Estimated by a model fitted to DFT

## P-4m2 AlInAs2(001) [zincblende (100)] on Pnma Sr2Sn(001)
ML-estimated r2SCAN+rVV10 results
ideal work of separation (W_sep): 1.27 J m-2

## Fm-3m Pt(100) on P63/mmc Hf(10-11)
ML-estimated r2SCAN+rVV10 results
ideal work of separation (W_sep): 6.75 J m-2

## titanium dioxide (110) [P4_2/mnm] with a trigonal titanium disulfide (0001) overlayer
ML-estimated r2SCAN+rVV10 results
ideal work of separation (W_sep): 0.26 J m-2

## P21/c Ba2Bi2O5(100) on Pmc21 AlGaN2(110) [wurtzite (10-10)]
ML-estimated r2SCAN+rVV10 results
ideal work of separation (W_sep): 0.95 J m-2

## cubic ScPdSb(110) with a silicon carbide (100) [F-43m] overlayer
ML-estimated r2SCAN+rVV10 results
ideal work of separation (W_sep): 3.51 J m-2

## orthorhombic thorium disulfide (100) with a tungsten(100) [Im-3m] overlayer
ML-estimated r2SCAN+rVV10 results
remark: this method failed a lab check: work of separation
ideal work of separation (W_sep): 2.37 J m-2

## Ibam Ba2ZnSb2(110) on P42/mnm MgF2(110)
ML-estimated r2SCAN+rVV10 results
ideal work of separation (W_sep): 0.55 J m-2

## rhombohedral SrSn2As2(0001) with a tetragonal dimolybdenum boride (101) overlayer
ML-estimated r2SCAN+rVV10 results
ideal work of separation (W_sep): 1.95 J m-2

## Im-3m W(110) on I-42d AgAlTe2(110)
ML-estimated r2SCAN+rVV10 results
remark: this method failed a lab check: work of separation
ideal work of separation (W_sep): 2.01 J m-2

## hexagonal V2GaC(10-10) with a trigonal dititanium oxide (01-11) overlayer
ML-estimated r2SCAN+rVV10 results
ideal work of separation (W_sep): 1.94 J m-2

## monoclinic yttrium tantalate (001) with an orthorhombic magnesium germanium nitride (010) overlayer
ML-estimated r2SCAN+rVV10 results
ideal work of separation (W_sep): 2.47 J m-2

## cubic gallium phosphide (110) with a cubic RuGe(110) overlayer
ML-estimated r2SCAN+rVV10 results
ideal work of separation (W_sep): 1.59 J m-2